Estimates for ideal, clean interfaces

formula	functional	remark	work of separation W_sep [J m-2]
Hf(0001) on MgAl2O4(001) (spinel structure)	ML-r2SCAN+rVV10	this method failed a lab check: a work of adhesion's change between two substrates	1.29
L12 VIr₃ (110) on orthorhombic Ni₂Ge (100)	ML-r2SCAN+rVV10	-	4.55
I4/mmm TiAl3(112) on P63/mmc Ti2GaC(0001)	ML-r2SCAN+rVV10	-	3.95
Pm-3n V3Sb(100) on P63/mmc NbSe2(0001)	ML-r2SCAN+rVV10	-	2.03
hexagonal MoTe₂ (0001) on orthorhombic InS (010)	ML-r2SCAN+rVV10	-	0.29
cubic SrMg (100) on rhombohedral RbSmS₂ (0001)	ML-r2SCAN+rVV10	this method failed a lab check: work of separation	0.21
Pm-3m HoMg(110) on I4/mmm Ba4As2O(101)	ML-r2SCAN+rVV10	this method failed a lab check: work of separation	1.03
hexagonal SrAg₅ (0001) on cubic V₃Sn (100)	ML-r2SCAN+rVV10	-	2.18